1. potassium calcium iron hydride (K2CaFeH6) (P-3m1): ML-DFT-r2SCAN enthalpy of formation -0.39 eV atom⁻¹
2. intermetallic Ga3Fe2Cu4Ir6 (Cmc2_1): ML-DFT-r2SCAN enthalpy of formation -0.19 eV atom⁻¹
3. magnesium vanadium zinc oxide (MgV10Zn12O35) (P2_1/m): ML-r2SCAN+U enthalpy of formation -2.15 eV atom⁻¹
4. intermetallic ZrAu2ZnGa (P4_2/mmc): ML-DFT-r2SCAN enthalpy of formation -0.41 eV atom⁻¹
5. yttrium rhodium bromide (Y4RhBr5) (C2/m): ML-r2SCAN+rVV10 enthalpy of formation -1.64 eV atom⁻¹
6. TaNb7Ge2O16 (C2): ML-DFT-HSE06 enthalpy of formation -2.37 eV atom⁻¹
7. intermetallic ZrAuAl2 (P4/mmm): ML-DFT-r2SCAN enthalpy of formation -0.60 eV atom⁻¹
8. CaWO4 (P21/m): ML-DFT-r2SCAN enthalpy of formation -2.80 eV atom⁻¹
9. barium aluminum chromium oxide (Ba9Al17CrO27) (Cm): ML-r2SCAN0 enthalpy of formation -3.04 eV atom⁻¹
10. intermetallic Co2Au (Cm): ML-DFT-r2SCAN enthalpy of formation 0.14 eV atom⁻¹
11. ordered Sn0.5Si0.5F4 (Pc): ML-DFT-r2SCAN enthalpy of formation -3.00 eV atom⁻¹
12. MgTiSn (P4/nmm): ML-r2SCAN+rVV10 enthalpy of formation -0.28 eV atom⁻¹
13. intermetallic Sc6Ni2Cu (Immm): ML-DFT-r2SCAN enthalpy of formation -0.27 eV atom⁻¹
14. intermetallic BeMn2 (Pna2_1): ML-DFT-r2SCAN enthalpy of formation -0.01 eV atom⁻¹
15. yttrium vanadium germanide (YVGe2) (Immm): ML-DFT-r2SCAN enthalpy of formation -0.62 eV atom⁻¹
16. ScAg3InBi3 (P4/mmm): ML-r2SCAN+rVV10 enthalpy of formation -0.09 eV atom⁻¹